Rough figures, taken from calculations and perturbed at random.

The approximate hybrid DFT (HSE06) result for the binding energy (positive if they attract) (Be_Si(0) + Sc_Si(0) + h⁺ → Be_Si–Sc_Si(+1)) of the (Sc_Si + Be_Si) complex in 4H-silicon carbide (P63mc, no. 186) (remark: Be_Si–Sc_Si(+1) can rearrange into a lower defect; Be_Si–Sc_Si can rearrange into a lower defect) is about 1.19 eV.
Density functional theory with approximate r2SCAN+rVV10 with HSE06 band edges puts the electron barrier from the lower sheet into the upper for 1L-Mo0.25W0.75Se2/1L-WS2 at 0.0 eV.
Checked the approximate r2SCAN+rVV10 with HSE06 band edges electron barrier for the Au(111)/GeO2(100) (rutile type) interface and got -0.1 eV.
The table lists the approximate DFT (r2SCAN) migration barrier (in all three dimensions) for diffusion of C-site N via C vacancies in rock-salt tantalum carbide as 3.64 eV.
Turning to the (Li_Ga + Ca_Ga) complex in wurtzite gallium nitride (P63mc, no. 186), the approximate DFT (r2SCAN) lowest energy found relative to the nearest pair (charge -3, 4.5 Å apart) amounts to -0.31 eV.
For 1L-MoSeTe/1L-Mo0.5W0.5Se2 (remark: this method failed a lab check: barrier for holes), the hole barrier from the lower sheet into the upper expected from approximate r2SCAN+rVV10 with HSE06 band edges is 0.01 eV.
In the case of the (S_Ge + P_Ge) complex in germanium-I, the binding energy (positive if they attract) (between neutral defects) from approximate hybrid DFT (HSE06) is about 1.61 eV.
If you need the transition level above valence band (0/-1) for the (B_N + Al_B) complex in h-boron nitride (P63/mmc, no. 194), approximate PBE0 gives 2.91 eV.
As for an interstitial Li atom at the GaAs-on-Ge(110) interface (1.46×10¹⁴/cm²), the partition energy (inside GaAs less inside Ge) with approximate DFT (r2SCAN) comes out at about 0.15 eV.
According to approximate hybrid DFT (HSE06), the binding energy (positive if they attract) (between neutral defects) for the (F_i + Au_Si) complex in c-silicon equals about 1.2 eV.
Next is migration of the Ge interstitial in tetragonal tin monoxide (neutral), where approximate DFT (r2SCAN) puts the upper bound on the migration barrier (in all three dimensions) at about 1.67 eV.
